amorphous SnGaInOx (Sn:Ga:In = 59:30:11)
functional: ML-r2SCAN+rVV10
remark: a learned potential made the glass
E: 128 GPa

amorphous La54Sn46 oxide
functional: ML-r2SCAN+rVV10
remark: a learned potential made the glass
E: 93 GPa

amorphous Sb39Ag15S46
functional: ML-r2SCAN+rVV10
remark: a learned potential made the glass
E: 28.0 GPa

amorphous Ge77P23 oxynitride with 46% N
functional: ML-r2SCAN+rVV10
remark: a learned potential made the glass
E: 98 GPa

amorphous Sn56P23Al14Ga7 oxide
functional: ML-r2SCAN+rVV10
remark: a learned potential made the glass
E: 101 GPa

amorphous N66B26Ga5C3
functional: ML-r²SCAN
remark: a learned potential made the glass; the modulus is about 15% above a fully relaxed glass's
E: 126 GPa

melt-quenched amorphous 46.7Al2O3·36.1HfO2·17.2La2O3
functional: ML-r2SCAN+rVV10
remark: a learned potential made the glass
E: 122 GPa

amorphous Ir0.62B0.2Co0.18
functional: ML-r²SCAN
remark: a learned potential made the glass; the modulus is about 15% above a fully relaxed glass's
E: 175 GPa

amorphous Si65Fe35 oxynitride with 31% N
functional: ML-r2SCAN+rVV10
remark: a learned potential made the glass
E: 111 GPa

amorphous aluminum silicon oxynitride (Al0.58Si0.42O1.022N0.459)
functional: ML-r2SCAN+rVV10
remark: a learned potential made the glass
E: 160 GPa

amorphous Mo0.47Nb0.2Ta0.17Si0.16
functional: ML-r²SCAN
remark: a learned potential made the glass; the modulus is about 15% above a fully relaxed glass's
E: 175 GPa

amorphous Ge0.61W0.39O2.39
functional: ML-r2SCAN+rVV10
remark: a learned potential made the glass
E: 38.7 GPa